None of the values below was calculated or measured; each is a machine-learned estimate of what the named method would yield. Some random noise has been added.

The value we adopt for the surrogate HSE06 binding energy (positive if they attract) (between neutral defects) of the complex formed by Cr substituting for Cd and Mo substituting for Cd in cubic CdTe is 0.2 eV.
The short answer is that the surrogate r2SCAN energy of segregation (dopant at the optimal interface site minus dopant in the semiconductor) for the vanadium interstitial sitting between the a-Mg0.8Al0.2O1.1 film and the silicon(001) surface (remark: an idealized interface; a learned potential made the glass) is 0.8 eV.
When potassium bromide (110) coated with beryllium(0001), with 3.9e14 atoms/cm² of sulfur at the boundary (remark: not checked against measurements) is treated with surrogate r2SCAN, the relaxed separation work is 0.1 J m-2.
Evaluating the pairing energy (energy released on pairing) for neutral pair from neutral constituents for interstitial Mn next to interstitial W in zinc-blende ZnSe (F-43m) with surrogate HSE06 gives 2.22 eV.
